Calculated results with some random noise added

{"compound": "rhombohedral LaAlO3", "system": "interstitial silver diffusion, singly positive", "method": "approximate DFT-HSE06", "migration barrier (in all three dimensions) [eV]": 1.51}
{"compound": "Y2O3", "space_group": "Ia-3", "system": "Pd migration by the interstitial mechanism, bixbyite, charge 0", "method": "approximate DFT-HSE06", "migration barrier (in all three dimensions) [eV]": 0.04}
{"compound": "SiC", "space_group": "P63mc", "system": "Li migration by the interstitial mechanism, 4H, charge +1", "method": "approximate DFT-r2SCAN", "migration barrier (within the (0 0 1) plane) [eV]": 2.03}
{"compound": "Si3N4", "space_group": "P63/m", "system": "P migration by the interstitial mechanism, β-phase, charge +1", "method": "approximate DFT-r2SCAN", "migration barrier (along [0 0 1]) [eV]": 0.26}
{"compound": "GaN", "space_group": "P63mc", "system": "Ni migration by the interstitial mechanism, wurtzite, charge +2, unpaired electrons: 2", "method": "approximate DFT-HSE06", "migration barrier (within the (0 0 1) plane) [eV]": 1.98}
{"compound": "ZnO", "space_group": "P63mc", "system": "Al migration by the vacancy mechanism, wurtzite, on Zn's site, paired with a vacancy of Zn, charge -1", "method": "approximate DFT-HSE06", "migration barrier (within the (0 0 1) plane) [eV]": 1.38}
{"compound": "fluorite-type CoSi2", "system": "vacancy-mediated vanadium diffusion on the cobalt sublattice", "method": "approximate DFT-r2SCAN", "remark": "The search reached its limit of time before it had tried every likely hop, so a lower path is likelier than usual", "migration barrier (in all three dimensions) [eV]": 2.84}
{"compound": "Al2O3", "space_group": "C2/m", "system": "Pd migration by the interstitial mechanism, θ-phase, charge +2", "method": "approximate DFT-r2SCAN", "migration barrier (along [0 1 0]) [eV]": 1.18}
{"compound": "BeO", "space_group": "P63mc", "system": "C migration by the vacancy mechanism, wurtzite, on O's site, paired with a vacancy of O, charge 0", "method": "approximate DFT-r2SCAN", "migration barrier (within the (0 0 1) plane) [eV]": 2.98}
{"compound": "ZnSe", "system": "interstitial helium diffusion, net charge 0", "method": "approximate DFT-r2SCAN", "migration barrier (in all three dimensions) [eV]": 0.41}
{"compound": "ordered zinc-blende In0.5Ga0.5As", "system": "interstitial palladium diffusion, net charge 0", "method": "approximate DFT-r2SCAN", "migration barrier (within the (0 0 1) plane) [eV]": 0.42}